Estimates, from a fitted model

For each compound: ML-estimated Debye temperature θ_D [K]; ML-estimated modulus of elasticity [gigapascals]; ML-estimated heat of formation [eV per atom]; ML-estimated shear modulus [gigapascals]; ML-estimated highest phonon frequency [cm⁻¹]
Ru2Bi2Eu | 160 77 -0.27 29.4 218
IrHg2Zr (F-43m) | 170 100 -0.38 36.4 181
Au5Mg3 | 210 90 -0.49 33.9 250
Mg2.96Mn0.04Sb1.4925Bi0.4975Te0.01 | 200 39 -0.45 15.1 258
Au3Cs5 | 85 11 -0.30 4.06 84.5
FeNaN | 410 100 -0.29 39.2 651
Sr2PrCu4O8 | 380 130 -1.93 50 608
NdOs2Si2 | 330 220 -0.70 85 422